Formula; Space group; Functional; ZPE [meV/atom]
Zn₃Sn₂MoO₉ (zinc tin molybdenum oxide); C2/m; ML-r2SCAN+U; 65
EuPS3; P21/c; ML-r2SCAN meta-GGA; 44
C₂₄H₂₀NNa; I-42m; ML-r2SCAN+rVV10; 209
Fe₄Mo₃RuO₁₂ (iron molybdenum ruthenium oxide); P2₁3; ML-r2SCAN+U; 67
NaVO3; P21/c; ML-r2SCAN meta-GGA; 69
Sr3Ta2VO9; P-3m1; ML-r2SCAN+U; 59
Rb₂Mg₂FeH₈ (rubidium magnesium iron hydride); Pbam; ML-r2SCAN meta-GGA; 127
Ba₈Mg₅Ag₂Au₆ intermetallic; Cmcm; ML-r2SCAN meta-GGA; 17
Tl₂Ta₆VCl₁₈ (thallium tantalum vanadium chloride); R-3; ML-r2SCAN+U; 34
AgRb₂CaSe₄ (silver rubidium calcium selenide); I-4; ML-r2SCAN+rVV10; 20
InSiSe₃; R-3; ML-r2SCAN meta-GGA; 33
SrVO₃Cl; Pnma; ML-r2SCAN meta-GGA; 61
Zn2MnO3; Immm; ML-r2SCAN+U; 51
scandium monoxide; Fm-3m; ML-r2SCAN meta-GGA; 60
SrRu₂Si₂ (strontium ruthenium silicide); I4/mmm; ML-r2SCAN meta-GGA; 42
Ba₅Al₂Pt₂Se₆ (barium aluminum platinum selenide); P4/nbm; ML-r2SCAN+rVV10; 24
FrCrF₄ (francium chromium fluoride); P2/c; ML-r2SCAN+U; 49
ZnNiMnO₄ (zinc nickel manganese oxide); Imma; ML-r2SCAN+U; 71
CuMgP₂O₇; Pm; ML-r2SCAN+U; 93
Sn₃SiO₅; P2₁; ML-r2SCAN meta-GGA; 64
TiCa3Te9; Cc; ML-r2SCAN+U; 21
Ce₅LaSb₃ (cerium lanthanum antimonide); P6₃/mcm; ML-r2SCAN meta-GGA; 17
KRb3In4Br16; P1; ML-r2SCAN+rVV10; 18
La₃Y₃MnSb₂S₁₄; P3; ML-r2SCAN meta-GGA; 33
FeBi₂S₅ (iron bismuth sulfide); C2/c; ML-r2SCAN meta-GGA; 32
CrGeAsO₆; P-31c; ML-r2SCAN+U; 85
CaCu₂ intermetallic; Imma; ML-r2SCAN meta-GGA; 26
Ba₂Ca₂HfB₂O₉; P3m1; ML-r2SCAN meta-GGA; 76
YLi₂In intermetallic; P6₃/mmc; ML-r2SCAN meta-GGA; 37
TiTa₂O₆ (titanium tantalum oxide); P4₂/mnm; ML-r2SCAN+U; 66
CPI₆; R-3; ML-r2SCAN+U; 27
NaYHfS₄ (sodium yttrium hafnium sulfide); P2₁; ML-r2SCAN meta-GGA; 36